Calculated results with some random noise added

formula	space group	case	functional	remark	result
InGaZnO4	P2/m	interstitial O atom and one O atom in an interstitial position side by side, an ordered alloy	approximate HSE06	-	ε(0/-2) above the valence band maximum 2.45 eV
monoclinic ZrO2	-	Ba on the Zr site	approximate HSE06	the host may rearrange around Ba_Zr(+1); a lower state of Ba_Zr(+1) may be missing; the host may rearrange around Ba_Zr(0)	energy of the +1/0 transition above the valence band top 0.88 eV
α-quartz GeO2	P3121	complex of a Hf atom occupying a Ge site and an Y atom occupying a Ge site	approximate HSE06	the host may rearrange around Hf_Ge–Y_Ge(+1); a lower state of Hf_Ge–Y_Ge(+1) may be missing; the host may rearrange around Hf_Ge–Y_Ge(+2)	energy of the +2/+1 transition above the valence band top 0.55 eV
bulk hexagonal BN	-	N on B's site next to Si on B's site	approximate HSE06	the host may rearrange around N_B–Si_B(0)	energy of the +1/0 transition above the valence band top 2.58 eV